{"compound": "zinc sulfide(21-30) surface", "space_group": "#186", "system": "from the bulk band edges", "method": "ML-r2SCAN meta-GGA", "ionization potential [eV]": 6.4}
{"compound": "calcium fluoride(331) surface", "space_group": "#225", "system": "from the bulk band edges", "method": "ML-HSE06 hybrid DFT", "ionization potential [eV]": 8.9}
{"compound": "N₃ScW(100) surface", "space_group": "#11", "system": "from the bulk band edges", "method": "ML-HSE06 hybrid DFT", "ionization potential [eV]": 5.8}
{"compound": "AgO₅SiV(11-2) surface", "space_group": "#15", "system": "from the bulk band edges", "method": "ML-r2SCAN meta-GGA", "ionization potential [eV]": 6.8}
{"compound": "Al₃PbSe₂Te₅(10-17) surface", "space_group": "#166", "system": "from the bulk band edges", "method": "ML-HSE06 hybrid DFT", "ionization potential [eV]": 5.6}
{"compound": "CrH₂O₁₀P₃(11-1) surface", "space_group": "#14", "system": "from the bulk band edges", "method": "ML-r²SCAN+U", "ionization potential [eV]": 8.4}
{"compound": "calcium iodide(111) surface", "space_group": "#225", "system": "from the bulk band edges", "method": "ML-r2SCAN meta-GGA", "ionization potential [eV]": 6.6}
{"compound": "Ga₄O₉Sr₃(100) surface", "space_group": "#2", "system": "from the bulk band edges", "method": "ML-r2SCAN meta-GGA", "ionization potential [eV]": 5.6}
{"compound": "sodium tetraselenophosphate(110) surface", "space_group": "#114", "system": "from the bulk band edges", "method": "ML-HSE06 hybrid DFT", "ionization potential [eV]": 4.7}
{"compound": "Co₃F₂₁MoSr₄(1-10) surface", "space_group": "#2", "system": "from the bulk band edges", "method": "ML-HSE06 hybrid DFT", "ionization potential [eV]": 8.2}
{"compound": "CoGeO₄Zn(100) surface", "space_group": "#63", "system": "from the bulk band edges", "method": "ML-r²SCAN+U", "ionization potential [eV]": 6.5}
{"compound": "C₂O₆Sb₂(10-1) surface", "space_group": "#12", "system": "from the bulk band edges", "method": "ML-HSE06 hybrid DFT", "ionization potential [eV]": 6.5}